Formula & Theory & Remark & Work of separation [J/m²] \\
\hline
LiTaO$_{3}$(11−20) (lithium niobate type) with a Fe(110) overlayer & ML-r2SCAN+rVV10 & this method failed a lab check & 1.90 \\